A fitted model's guesses (not simulated directly)

When LiGa$_3$GePbSe [#156] is calculated with ML-r2SCAN+D4, the formation energy is -0.4 eV per atom. When Al (001)/NbB (111) (CrB type) is calculated with ML-r2SCAN+rVV10 (remark: this method failed a lab check), the work of separation is 3.3 J/m².